Machine-learning estimates, not calculations

{"formula": "cubic ZrRu(100)/rhombohedral RbYS2(10-11)", "xc": "ML-r²SCAN+rVV10", "remark": "this method failed a lab check: work of separation", "work of separation (WoS) [J/m²]": 1.33}
{"formula": "I4/mcm Mo5Si3(101) on C2/c Ta6S(001)", "xc": "ML-r²SCAN+rVV10", "work of separation (WoS) [J/m²]": 5.36}
{"formula": "body-centered cubic Na(110)/orthorhombic Ca3SiO(100)", "xc": "ML-r²SCAN+rVV10", "remark": "this method failed a lab check: work of separation", "work of separation (WoS) [J/m²]": 0.54}
{"formula": "interface between Ir(111) and NaTaO3(120)", "xc": "ML-r²SCAN+rVV10", "remark": "this method failed a lab check: a work of adhesion's change between two substrates", "interfacial cleavage energy [J/m²]": 1.03}
{"formula": "B1 ThSe(100)/hexagonal BeO(10-10)", "xc": "ML-r²SCAN+rVV10", "remark": "this method failed a lab check: work of separation", "work of separation (WoS) [J/m²]": 1.19}
{"formula": "Pnma Ru2Si(001) on P-3m1 SrZn2As2(10-11)", "xc": "ML-r²SCAN+rVV10", "remark": "this method failed a lab check: work of separation", "work of separation (WoS) [J/m²]": 1.72}
{"formula": "cubic AuZn(110)/hexagonal NbN(10-11)", "xc": "ML-r²SCAN+rVV10", "work of separation (WoS) [J/m²]": 3.02}
{"formula": "B1 TbTe(100)/cubic LaMg2(110)", "xc": "ML-r²SCAN+rVV10", "work of separation (WoS) [J/m²]": 1.2}
{"formula": "orthorhombic MoGe2(001)/tetragonal Hf3Ge2(100)", "xc": "ML-r²SCAN+rVV10", "work of separation (WoS) [J/m²]": 3.44}
{"formula": "hexagonal WC(10-10)/orthorhombic TiGe2(111)", "xc": "ML-r²SCAN+rVV10", "work of separation (WoS) [J/m²]": 2.58}
{"formula": "CsCl-type VTc(100)/tetragonal Ta4N5(001)", "xc": "ML-r²SCAN+rVV10", "work of separation (WoS) [J/m²]": 5.52}
{"formula": "cubic TiRu(110)/rhombohedral ZnSnF6(01-12)", "xc": "ML-r²SCAN+rVV10", "remark": "this method failed a lab check: work of separation", "work of separation (WoS) [J/m²]": 1.65}
{"formula": "tetragonal Nb3B2(100)/orthorhombic Ni2Si(101)", "xc": "ML-r²SCAN+rVV10", "work of separation (WoS) [J/m²]": 4.58}
{"formula": "R-3c Ti2O3(0001) on I4/mcm Ta2Si(112)", "xc": "ML-r²SCAN+rVV10", "work of separation (WoS) [J/m²]": 3.31}
{"formula": "tetragonal ZrH2(112)/hexagonal Re(10-11)", "xc": "ML-r²SCAN+rVV10", "work of separation (WoS) [J/m²]": 3.65}
{"formula": "cubic Nb3Al2C(100)/CuAu-type NbIr(100)", "xc": "ML-r²SCAN+rVV10", "work of separation (WoS) [J/m²]": 4.65}